| Crystal | Space group | Functional | mh [m₀] |
|---|---|---|---|
| K2Pt(H2O2)(CAs)4 | C2/c, monoclinic | ML-r2SCAN meta-GGA | 0.89 |
| ordered Ba0.75Sr0.25Te | P4/mmm, tetragonal | ML-r²SCAN+rVV10 | 0.68 |
| BaCaZr2O6 | P4/mmm, tetragonal | ML-r2SCAN meta-GGA | 1.88 |
| Sn2GeF12 | Cmmm, orthorhombic | ML-r2SCAN meta-GGA | 8.4 |
| K3Li2Nb5O15 | P1 | ML-r2SCAN meta-GGA | 4.5 |
| RbLiIn2Br4 | P2/m | ML-r²SCAN+rVV10 | 1.17 |
| PtBr2 | R-3m | ML-r²SCAN+rVV10 | 2.34 |
| sodium silver nitrite (NaAg(NO2)2) | Pnma, orthorhombic | ML-r²SCAN+U | 4.0 |
| LaSc3Se6 | Immm, orthorhombic | ML-r²SCAN+rVV10 | 0.49 |
| FeSi15H14 | P1, triclinic | ML-r2SCAN meta-GGA | 3.22 |
| Rb2Bi4Te2ClO8F11 | C2, monoclinic | ML-r2SCAN meta-GGA | 8.5 |
| YSiNbO6 | P21/c | ML-r2SCAN meta-GGA | 4.7 |